# Output of a DFT surrogate for materials that may not exist

Calculations on β-Al0.75Ga1.25O3/β-Al1.25In0.25Ga0.5O3 on β-Al1.25Ga0.75O3(010) with an ML model of a dielectric-dependent hybrid + SOC (remark: this method failed a lab check) yield an electron barrier from the first layer into the second of -0.11 eV.

Calculations on a neutral O vacancy in Pu2Zr3MnCuO9 (Cmc21) (O-rich) with ML-DFT-r2SCAN yield a defect formation energy of 5.76 eV.

Calculations on iron-cobalt-hafnium metallic glass (80 at.% Fe, 12 at.% Co and 8 at.% Hf) with ML-DFT-r2SCAN (remark: a learned potential made the glass) yield a formation energy of 0.06 eV/atom.

Calculations on YZn9Cr3 (Fm-3m) with ML-DFT-r2SCAN yield a phonon-limited resistivity at 300 K of 62 μΩ cm.

With ML-DFT-r2SCAN, we obtain for a (121) slab of orthorhombic perovskite erbium aluminate (remark: 4f levels left out) an ionization energy of 6.73 eV.

Calculations on BaMg₃Ru₂O₈ (P2₁/c, No. 14) with ML-HSEsol yield an energy of formation of -2.14 eV/atom.

With ML-r2SCAN+rVV10, we obtain for a-(Sc₀.₆₇Al₀.₃₃)₂O₃ (remark: a learned potential made the glass) a density of 3.63 g/cm³.

Calculations on the interface of Ga₀.₈₁₂₅In₀.₁₈₇₅P with Ga₀.₁₂₅In₀.₈₇₅P, pseudomorphic on Ge(110) with ML-HSE06 + SOC (remark: this method failed a lab check) yield a hole barrier from the first layer into the second of -0.12 eV.

With ML-r2SCAN on a learned potential's paths, we obtain for rhenium hopping between interstitial positions in Ca₃Re₄Ge₄ (I4̄3m, No. 217) (path: the easiest) a migration barrier of 1.08 eV.

Calculations on Dy₂O₃(110)/Rb₂P₃(111) with ML-r2SCAN+rVV10 (remark: this method failed a lab check) yield a work of separation of 0.60 J/m².

With ML-DFT-r2SCAN, we obtain for Ni in Ta at 900 K a free energy of segregation to grain boundaries of -1.30 eV.

Calculations on Cu₂ZnGeTe₃Se (Cm, No. 8) (at 300 kelvin) with ML-r2SCAN+rVV10 yield an isotopically pure lattice thermal conductivity of 7.7 W/(m K).